Approximate values from a learned model for materials that may not exist (not calculations):

When Ba7Mn4O13 (P21/c) is calculated with ML-r2SCAN+U and HSE06, the electronic permittivity is 4.25.
When an aluminum-site vacancy in MgAlTaO5 (C2/c) (growth conditions most conducive to defect formation) is calculated with ML-r2SCAN with HSE06 band edges (remark: further charges may be stable), the formation energy with Fermi level in mid gap is 2.87 eV.